# Output of a DFT surrogate for possibly hypothetical materials (not calculations)

## Mg2H2O in P-3m1
an ML model of a calculation of effective masses (r²SCAN on HSE06's structure, without spin-orbit coupling) results
mean hole mass: 1.22 mₑ